## CuCd2GaTe4 in I-42m, (001) surface plane
ML-DFT (r2SCAN) results
γ_surf: 0.38 J/m2

## FeSb2Br8Cl4 in P21
ML-hybrid DFT (HSE06) results
predicted band gap: 1.52 eV

## Sc2WO6 in P42/mnm
ML-DFT (r2SCAN) results
remark: without LO-TO splitting
highest optical phonon frequency at Γ: 858 1/cm

## aluminum fluoride (10-14) with a zinc(0001) overlayer
ML-r2SCAN+rVV10 with HSE06 band edges results
remark: this method failed a lab check
Schottky barrier height for electrons: 1.47 eV